Surrogate-model predictions

When the (Lu_Hf + Mg_Hf) complex in monoclinic HfO₂ [No. 14] is calculated with surrogate DFT-HSE06 (remark: shallow levels aren't counted), the transition level above valence band (+2/+1) is 0.17 eV.